Estimates, from a fitted model

For each compound: ML-estimated band gap [eV]; ML-estimated room-temperature thermal conductivity [W/(m K)]; ML-estimated incompressibility [GPa]
calcium cerium lanthanum sulfide (CaCe0.08La1.92S4), 2.59, 1.31, 71
I2O, 1.36, 1.43, 16
sodium europium titanium oxide (NaEuTiO4), 3.52, 3.55, 120
KAs3Se5, 1.64, 0.96, 18
Sr5Ca18Zr2Fe3N21, 1.32, 2.66, 90
Ag3.92Au0.08SeS, 0.75, 0.242, 57
Li2Bi8Se7.8S5.2, 0.39, 0.73, 44
trichloroamine, 3.74, 1.58, 6.8
La0.28Bi1.72S3, 0.92, 0.65, 47
Cs4CuSb2Br12 (space group C2/m), 1.20, 0.342, 14
NiRuSe14 (space group Imma), 0.88, 1.17, 24
P0.75Si0.25C, 2.35, 20.5, 50
MnH1.5Li0.5SO5, 5.75, 1.62, 48
Al0.01Cd0.99Sb0.01S0.99, 2.43, 7.9, 60
thallium indium tin sulfide (Tl0.8In0.79Sn0.21S2), 2.24, 0.63, 29
LiY3Re2Cl2O8, 1.67, 2.76, 100